Machine-learning estimates, not calculations

At the ML-estimated r2SCAN+rVV10 level, Pnnm OsAs2(101) grown on I-42m Cu2ZnSiTe4(001) shows a work of separation (WoS) of 1.11 J/m². According to ML-estimated r2SCAN+rVV10, I-4 ZnGa2Se4(001) grown on I-42m Cu2CdSnS4(001) has a work of separation (WoS) of 0.94 J/m². According to ML-estimated r2SCAN+rVV10, Pm-3m SmRh(110) on P-3m1 MgBr2(0001) (remark: this method failed a lab check: work of separation) has a work of separation (WoS) of 0.41 J/m². According to ML-estimated r2SCAN+rVV10, Fm-3m Cu(110) grown on Pnma Ca2SiO4(010) (remark: this method failed a lab check: work of separation) has a work of separation (WoS) of 1.14 J/m². According to ML-estimated r2SCAN+rVV10, I4/mcm CuAl2(101) on P63/mmc BaAgP(0001) (remark: this method failed a lab check: work of separation) has a work of separation (WoS) of 0.83 J/m². At the ML-estimated r2SCAN+rVV10 level, Fd-3m ZrW2(110) on P-3m1 MgBe2N2(0001) (remark: this method failed a lab check: work of separation) shows a work of separation (WoS) of 1.95 J/m². According to ML-estimated r2SCAN+rVV10, P-6m2 TaN(10-10) grown on Pm-3m TmTl(100) has a work of separation (WoS) of 3.09 J/m². At the ML-estimated r2SCAN+rVV10 level, Fm-3m Co2MnSi(111) grown on P63mc InN(10-10) (remark: this method failed a lab check: work of separation) shows a work of separation (WoS) of 2.7 J/m². At the ML-estimated r2SCAN+rVV10 level, Fm-3m Au(111) grown on P63/mmc MnTe(10-10) (remark: this method failed a lab check: work of separation) shows a work of separation (WoS) of 0.93 J/m². According to ML-estimated r2SCAN+rVV10, Pm-3m TmIn3(111) grown on I4/mmm In(110) has a work of separation (WoS) of 1.28 J/m². According to ML-estimated r2SCAN+rVV10, the interface between Cr(110) and Ti-terminated CaTiO3(010) (orthorhombic perovskite structure) (remark: this method failed a lab check: a work of adhesion's change between two substrates) has an interfacial cleavage energy of 2.21 J/m². At the ML-estimated r2SCAN+rVV10 level, C2/m Pt3Si(110) grown on Pnma LaRhO3(110) (remark: this method failed a lab check: work of separation) shows a work of separation (WoS) of 2.65 J/m². At the ML-estimated r2SCAN+rVV10 level, F-43m GaSb(110) on R-3c Cr2O3(0001) shows a work of separation (WoS) of 0.69 J/m². According to ML-estimated r2SCAN+rVV10, Fm-3m Au(111) grown on Pm-3m RbAu(110) (remark: this method failed a lab check: work of separation) has a work of separation (WoS) of 1.1 J/m². According to ML-estimated r2SCAN+rVV10, I4/mcm Zr2Ni(211) grown on P63/mmc Ta2AlC(0001) has a work of separation (WoS) of 4.54 J/m². At the ML-estimated r2SCAN+rVV10 level, P6322 Ni3N(10-11) grown on Fm-3m PaN(111) shows a work of separation (WoS) of 4.72 J/m². According to ML-estimated r2SCAN+rVV10, the interface between Y(0001) and KCl(001) (rock salt structure) (remark: this method failed a lab check: a work of adhesion's change between two substrates) has an interfacial cleavage energy of 0.45 J/m². According to ML-estimated r2SCAN+rVV10, Im-3m V(111) grown on P63/mmc Ho(10-11) has a work of separation (WoS) of 3.31 J/m². According to ML-estimated r2SCAN+rVV10, P63/mmc Ti2GaN(0001) on Pm-3m PdCu3(111) has a work of separation (WoS) of 4.5 J/m². According to ML-estimated r2SCAN+rVV10, P-3m1 Sm2O2S(0001) on Pna21 MgGeN2(100) has a work of separation (WoS) of 1.54 J/m². According to ML-estimated r2SCAN+rVV10, F-43m VFeSb(110) grown on Pna21 BiInO3(010) has a work of separation (WoS) of 2.58 J/m². According to ML-estimated r2SCAN+rVV10, Pm-3m LiTl(100) grown on P63/mmc Ti2AlC(0001) has a work of separation (WoS) of 2.66 J/m². At the ML-estimated r2SCAN+rVV10 level, Pm-3m NdCd(100) grown on C2221 BaNb2O6(021) (remark: this method failed a lab check: work of separation) shows a work of separation (WoS) of 1.79 J/m². At the ML-estimated r2SCAN+rVV10 level, P-3m1 Ta2C(10-10) on P2/c ScTaO4(010) (remark: this method failed a lab check: work of separation) shows a work of separation (WoS) of 2.42 J/m². At the ML-estimated r2SCAN+rVV10 level, Fd-3m ScNi2(100) on Cmc21 Cs2S3(010) (remark: this method failed a lab check: work of separation) shows a work of separation (WoS) of 1.67 J/m². According to ML-estimated r2SCAN+rVV10, P4/mmm CuAu(110) on Fm-3m CsF(100) (remark: this method failed a lab check: work of separation) has a work of separation (WoS) of 0.32 J/m². According to ML-estimated r2SCAN+rVV10, Cmcm YSi(010) grown on Pnma Co2Si(100) has a work of separation (WoS) of 3.8 J/m². At the ML-estimated r2SCAN+rVV10 level, Pnnm PtGe2(101) grown on P6/mmm MgB2(10-11) shows a work of separation (WoS) of 2.29 J/m². At the ML-estimated r2SCAN+rVV10 level, R-3m PdCoO2(01-12) on Imma Zn2SnO4(010) [spinel (110)] (remark: this method failed a lab check: work of separation) shows a work of separation (WoS) of 1.68 J/m². At the ML-estimated r2SCAN+rVV10 level, Fm-3m TaC(100) on P63/mmc PtSn(10-10) shows a work of separation (WoS) of 1.27 J/m². At the ML-estimated r2SCAN+rVV10 level, Im-3m Mo(110) on Fm-3m K2SnCl6(110) (remark: this method failed a lab check: work of separation) shows a work of separation (WoS) of 1.54 J/m². According to ML-estimated r2SCAN+rVV10, P63/mmc Ti(10-11) grown on Fm-3m K2PtCl6(111) (remark: this method failed a lab check: work of separation) has a work of separation (WoS) of 2.26 J/m².